Calculated results with some random noise added

Crystal & Space group & Case & Method & Result \\
\hline
baddeleyite-type HfO$_{2}$ & - & pair made of a Nb atom occupying a Hf lattice site and a La atom occupying a Hf lattice site & approximate HSE06 & (0/+) donor level below the conduction band 4.65 eV \\
α-Al2O3 & R-3c & Ge on Al's site next to interstitial O & approximate HSE06 & (−/+) transition level below the conduction band 4.55 eV \\